Te49Sb38S13 glass; ML-r2SCAN with HSE06's shift (remark: a learned potential made the glass; this method failed a lab check); estimated optical band gap Eg from the Tauc plot: 0.77 eV
UO2(SeO3) in C2/c; ML-DFT (r2SCAN) (remark: without LO-TO splitting); highest phonon wavenumber at q = 0 (without LO–TO splitting): 928 1/cm
La2MgSiN4 in P3121; ML-r2SCAN+rVV10; bulk modulus K: 140 GPa
Te67Ta18Bi15 glass; ML-r2SCAN+rVV10 (remark: a learned potential made the glass); formation energy per atom (E_form): -0.17 eV atom⁻¹
tetragonal TmOI(001) deposited on orthorhombic CoAsS(120); ML-r2SCAN+rVV10 (remark: this method failed a lab check); work of separation: 0.30 J/m2
Ag41Se40Sb19 glass; ML-r2SCAN with HSE06's shift (remark: a learned potential made the glass; this method failed a lab check); estimated optical band gap Eg from the Tauc plot: 0.97 eV
Ca8Ga15Pd5Pt20 in P6_3mc, Vac_Ca⁰, calcium-rich environment; ML-DFT (r2SCAN); E_form: 3.50 eV
Li2PtPb2S5 in Cmc2_1, evaluated at temperature T = 300 K; ML-DFT (r2SCAN); lattice contribution to thermal conductivity in the isotopically pure limit: 1.03 W m⁻¹ K⁻¹
Ta20Ru7Au3 in Amm2, (0 0 1) surface plane; ML-DFT (r2SCAN); surface formation energy: 2.54 J/m2
crystalline Ta3Mn on amorphous HfO2 with 4.5 O/nm² between them; ML-DFT (r2SCAN) (remark: a learned potential made the glass); work of separation with slabs frozen at the interface geometry: 3.22 J/m2
Si0.74B0.17P0.09O1.43N0.36 glass; ML-r2SCAN+rVV10 (remark: a learned potential made the glass); formation energy per atom (E_form): -2.41 eV atom⁻¹
Mg2Ag2CSe in Fm-3m; ML-HSEsol; high-frequency dielectric constant: 9.4
Ta2V2GaCuPd8 in C2/m; ML-revTPSS; estimated Eg: 0.00 eV
Si54C39Fe7 glass (2.591 g/cm3); ML-DFT (r2SCAN) (remark: a learned potential made the glass); total dielectric constant (electronic + ionic): 14.8
Pt-doped Ti at 700 K; ML-DFT (r2SCAN); grain boundary segregation free energy: -0.42 eV
BaTiN2 in P4/nmm; ML-DFT (r2SCAN); hole effective mass mh*: 0.79 mₑ
I4/mmm Hf3Te2(001) on P-43m Cu3TaTe4(100); ML-r2SCAN+rVV10 (remark: this method failed a lab check); work of separation: 0.50 J/m2
cubic NiAl(110) contact to tetragonal BaWO4(001); ML-r2SCAN+rVV10 with HSE06 band edges (remark: this method failed a lab check); Schottky barrier Φn: 1.52 eV
Ca3CS2 in Fddd, (102) surface; ML-DFT (r2SCAN); surface formation energy: 0.55 J/m2
AgInGeS4 in P1; ML-DFT (r2SCAN); isotopically pure average lattice thermal conductivity at 300 K (r2SCAN, BTE): 1.43 W m⁻¹ K⁻¹
NdSiBr in P4/nmm, (1 1 3) surface plane; ML-r2SCAN+rVV10; electron work function: 3.55 eV
Rh3Si2 in P-3m1; ML-DFT (r2SCAN); shear modulus: 101 GPa
MgTe (magnesium telluride) in P3m1, Al_Mg; ML-r2SCAN with HSE06 band edges (remark: further charges may be stable); charge-state transition level (+/0) referenced to the VBM: 2.82 eV
PbHfO3/SrTiO3 heterostructure, pseudomorphic on BaTiO3(001); an ML model of a dielectric-dependent hybrid+SOC (remark: this method failed a lab check); VBM of the first layer relative to the second layer: 0.48 eV
Se69Si15Sb12Ga4 glass; ML-r2SCAN+D3 (remark: a learned potential made the glass); formation energy per atom (ΔEf): -0.28 eV atom⁻¹
Ti3AsC in Cmcm, (111) surface; ML-RPBE; RPBE-calculated hydrogen adsorption energy ΔE_H*: -1.11 eV
CsTaWO6 in Imma; ML-DFT (r2SCAN); hole effective mass mh*: 2.50 mₑ
K2W2O7 (potassium ditungstate) in Ima2; ML-DFT (r2SCAN); ε∞ (r2SCAN): 4.09
Y2Mo3O12 in Pba2, F on O's site; ML-r2SCAN with HSE06 band edges (remark: further charges may be stable); charge-state transition level (+/0) referenced to the VBM: 4.13 eV
Ba6U2Ru3O18 in Pm; ML-DFT (r2SCAN); hole effective mass mh*: 5.3 mₑ
Zr3U3Ta2Se16 in R-3m; ML-DFT (r2SCAN); bulk modulus K: 28.1 GPa
Ba2SrBeO4 in P2_1/m, C_O; ML-hybrid DFT (HSE06) (remark: further charges may be stable); charge-state transition level (0/-) referenced to the VBM: 2.91 eV